A fitted model's guesses for possibly hypothetical materials (not calculations)

1. non-crystalline Ga₀.₀₄As₀.₁₆Te₀.₅₅Se₀.₂₅: ML-hybrid DFT (HSE06) (remark: a learned potential made the glass) estimated band gap (tail states excluded) 1.38 eV
2. amorphous Sn85Zn7Al4In4 oxide: ML-r2SCAN+rVV10 (remark: a learned potential made the glass) formation energy -1.77 eV/atom
3. Mn₃Te₃S₈O₄ (P2₁/c, #14): ML-r2SCAN+U and HSE06 static εr 11.2
4. SrZr₅N₆ (P6₃/mcm, #193), (213̄0) surface plane: ML-DFT (r2SCAN) work function φ 2.46 eV
5. non-crystalline Si₀.₇₁Hf₀.₂₉O₂: ML-r2SCAN+rVV10 (remark: a learned potential made the glass) Young modulus 73 GPa
6. Nb₃Cd₂N (P4₁32, #213), (3 1 0) surface plane: ML-DFT (r2SCAN) work function φ 3.89 eV
7. Fe₃Ir₂ (R3̄m, #166): ML-r2SCAN, quasi-harmonic to first order mean linear thermal expansion coefficient at 300 K from r2SCAN 8.9 ×10⁻⁶ K⁻¹
8. Tc in Al at 400 K: ML-DFT (r2SCAN) grain boundary segregation free energy -0.29 eV